Properties predicted by machine learning for known or invented materials (not first-principles results):

[ML-r2SCAN] amorphous Te-Ge-Ga (30 at.% Ge and 27 at.% Ga, balance Te) (remark: a learned potential made the glass): static dielectric constant = 20